These calculated values have been blurred a little, so none is exact

Formula & Case & Method & Binding energy of the neutral pair [eV] \\
\hline
monoclinic HfO2 & Lu on Hf's site next to W on Hf's site & approximate HSE06 & 2.84 \\